Output of a DFT surrogate (not simulated directly).

[ML-r2SCAN shifted to the HSE06 gap] ScCoBi2Pb2O10 in P6_3mc, hexagonal: direct absorption at 589 nm = 0.2 per μm
[ML-r2SCAN+rVV10 shifted to the HSE06 gap] C3H8N4O2S in P2_1/c, monoclinic: direct absorption at 589 nm = 0.0 per μm
[ML-r2SCAN shifted to the HSE06 gap] ScV7Ag22S21O9 in I4mm, tetragonal: direct absorption at 589 nm = 7.9 per μm
[ML-r2SCAN+rVV10 shifted to the HSE06 gap] Tl2MgCeSe4 in P2/m: direct absorption at 589 nm = 9.7 per μm
[ML-r2SCAN shifted to the HSE06 gap] LuCrO3 in P2_1/c, monoclinic: direct absorption at 589 nm = 0.0 per μm
[ML-r2SCAN shifted to the HSE06 gap] ZnPdScO4 in C2/c, monoclinic: direct absorption at 589 nm = 0.2 per μm
[ML-r2SCAN shifted to the HSE06 gap + spin-orbit coupling] SrGeF4 in P4/nmm, tetragonal: direct absorption at 589 nm = 0.0 per μm
[ML-r2SCAN shifted to the HSE06 gap] Ba9Sr3Ca14H52 in C2, monoclinic: direct absorption at 589 nm = 0.0 per μm
[ML-r2SCAN+rVV10 shifted to the HSE06 gap] Fr3Li6PI10 in P21: direct absorption at 589 nm = 0.0 per μm
[ML-r2SCAN+rVV10 shifted to the HSE06 gap] KNaBr2 in R-3m, rhombohedral: direct absorption at 589 nm = 0.0 per μm
[ML-r2SCAN shifted to the HSE06 gap] MgBi2(SeO3)4 in Pc, monoclinic: direct absorption at 589 nm = 0.0 per μm
[ML-r2SCAN+rVV10 shifted to the HSE06 gap] Sn12H34N2La2O26P4 in P-1: direct absorption at 589 nm = 0.0 per μm
[ML-r2SCAN shifted to the HSE06 gap] Mg4GeSi in R-3m, rhombohedral: direct absorption at 589 nm = 1.2 per μm
[ML-r2SCAN shifted to the HSE06 gap] Rb16Hg7TiF32 in P4/mmm: direct absorption at 589 nm = 0.0 per μm
[ML-r2SCAN+rVV10 shifted to the HSE06 gap] Na2Se in Fdd2, orthorhombic: direct absorption at 589 nm = 0.0 per μm
[ML-r2SCAN shifted to the HSE06 gap] In2(CN2)3 in P6_322, hexagonal: direct absorption at 589 nm = 0.0 per μm
[ML-r2SCAN+rVV10 shifted to the HSE06 gap] Na2SnAs2S6 in P-3m1: direct absorption at 589 nm = 1.1 per μm
[ML-r2SCAN+rVV10 shifted to the HSE06 gap] CsGdCl4 in P-1, triclinic: direct absorption at 589 nm = 0.0 per μm
[ML-r2SCAN+rVV10 shifted to the HSE06 gap] Rb2Sr4Ga2Pd2Se11 in P21/m: direct absorption at 589 nm = 6.3 per μm
[ML-r2SCAN shifted to the HSE06 gap] BaPr2Ti3O10 in Cmcm, orthorhombic: direct absorption at 589 nm = 0.0 per μm
[ML-r2SCAN shifted to the HSE06 gap] Y4Fe5Au2F33 in P2/c: direct absorption at 589 nm = 0.0 per μm
[ML-r2SCAN shifted to the HSE06 gap] Al2SF4 in P42/n: direct absorption at 589 nm = 0.0 per μm
[ML-r2SCAN shifted to the HSE06 gap] LiRhF6 in P312: direct absorption at 589 nm = 0.7 per μm
[ML-r2SCAN shifted to the HSE06 gap] Rb2HgAl9Se9 in P-1, triclinic: direct absorption at 589 nm = 0.0 per μm